Surrogate-model predictions

compound, theory, remark, work of separation [J/m²]
Fm-3m Ca(100) on P21/m ZrS3(001), surrogate r²SCAN+rVV10, this method failed a lab check: work of separation, 2.24
tetragonal ZrS (001)/antiperovskite Ti₃AlC (100), surrogate r²SCAN+rVV10, -, 2.34
hexagonal Mg (101̄0)/tetragonal HgCdTe₂ (100) [zincblende (110)], surrogate r²SCAN+rVV10, this method failed a lab check: work of separation, 1.14
I4/mmm NbPd3(101) on Pnma Sb2S3(100), surrogate r²SCAN+rVV10, this method failed a lab check: work of separation, 3.02